Estimated by a model fitted to DFT

Q: What does ML-r2SCAN+rVV10 give for BaAgP(0001) (P6_3/mmc)/AlP(111)A (F-43m)?
A: The work of separation is 0.6 J/m2.

Q: What does ML-r2SCAN+rVV10 give for P63mc CdSe(11-20) on Pca21 ZrO2(110)?
A: The work of separation is 0.72 J/m2.

Q: What does ML-r2SCAN+rVV10 give for P6/mmm NbB2(10-11) on P212121 Ag2SiO3(011) (remark: this method failed a lab check: work of separation)?
A: The work of separation is 2.01 J/m2.

Q: What does ML-r2SCAN+rVV10 give for Pm-3m NdB6(111) on Pm-3m ScAl3(110)?
A: The work of separation is 1.79 J/m2.

Task: estimate the ML-r2SCAN+rVV10 result for P6/mmm LaGa2(10-11) on I41/amd Sn(110).
Answer: work of separation 1.8 J/m2

Task: estimate the ML-r2SCAN+rVV10 result for Ti3SiC2(0001) (P6_3/mmc)/VH2(111) (Fm-3m).
Answer: work of separation 4.53 J/m2

Q: What does ML-r2SCAN+rVV10 give for the TiSi-terminated Ti5Si3(10−11)/Sb(0001) interface (remark: this method has passed no lab check, and failed one on pairs that react)?
A: The work of separation is 1.55 J/m2.

Task: estimate the ML-r2SCAN+rVV10 result for Pt(111) (Fm-3m)/KInTe2(211) (I4/mcm) (remark: this method failed a lab check: work of separation).
Answer: work of separation 1.48 J/m2

Q: What does ML-r2SCAN+rVV10 give for PaN(111) (Fm-3m)/BaAl2O4(0001) (P6_322) (remark: this method failed a lab check: work of separation)?
A: The work of separation is 1.96 J/m2.

Q: What does ML-r2SCAN+rVV10 give for Ru(0001) (P6_3/mmc)/NiGe(001) (Pnma)?
A: The work of separation is 3.33 J/m2.

Task: estimate the ML-r2SCAN+rVV10 result for P-3c1 Mg4Ta2O9(0001) on C2/m Ga4GeO8(20-1).
Answer: work of separation 0.81 J/m2

Q: What does ML-r2SCAN+rVV10 give for Pnma PdGe(111) on P63/mmc Nd(0001)?
A: The work of separation is 2.91 J/m2.